At the ML-r2SCAN+rVV10 level, Sr3EuO4 in Cmmm shows an energy of formation of -3.05 eV/atom.